ML estimates for real and hypothetical materials (not simulated directly)

Formula  Symmetry  Functional  Total IR intensity [km/mol]
BiAs2F5  Immm  ML-r2SCAN+rVV10 and r2SCAN  2521
Cs2RbK3F6  P-1  ML-DFT-r2SCAN  1795